Task: estimate the ML-DFT (r2SCAN) result for BaAlTl4Fe3Ag4Se11 (P-1).
Answer: electronic permittivity 9.1

Q: What does ML-hybrid DFT (HSE06) give for triclinic WTlNa$_3$O$_5$ (P$\bar{1}$, #2)?
A: The electronic permittivity is 3.22.

Task: estimate the ML-DFT (r2SCAN) result for Pb2S3 (Pnma).
Answer: electronic permittivity by r2SCAN 10.4

Task: estimate the ML-hybrid DFT (HSE06) result for orthorhombic VCoO$_4$ (Pnma, #62).
Answer: electronic permittivity 5.55